# Values estimated by a neural network for possibly hypothetical materials (not simulated directly)

ML-r2SCAN shifted to the HSE06 gap run on RbSbO₅H₄ (space group P1̄, #2) finished: refractive index at long wavelengths = 1.61
ML-r2SCAN+rVV10 shifted to the HSE06 gap run on AuNa₅FrBr₄Cl₄ (space group Immm, #71) finished: refractive index at long wavelengths = 1.86
ML-r2SCAN shifted to the HSE06 gap run on Ag₂Se (space group Pn3̄m, #224) finished: refractive index at long wavelengths = 2.59
ML-r2SCAN+rVV10 shifted to the HSE06 gap run on BaGe₂P₂Se₆ (space group P1̄, #2) finished: refractive index at long wavelengths = 2.81
ML-r2SCAN+U+rVV10 shifted to the HSE06 gap run on Fr2KInFeCl9 (space group Pnma) finished: refractive index at long wavelengths = 1.76
ML-r2SCAN shifted to the HSE06 gap run on Fe₂B₂PdPbO₈ (space group Cm, #8) finished: refractive index at long wavelengths = 2.24
ML-r2SCAN+U+rVV10 shifted to the HSE06 gap run on CdAgBr₃ (space group C2/m, #12) finished: refractive index at long wavelengths = 2.00
ML-r2SCAN+rVV10 shifted to the HSE06 gap run on PuLi₂Se₃ (space group C2/m, #12) finished: refractive index at long wavelengths = 2.94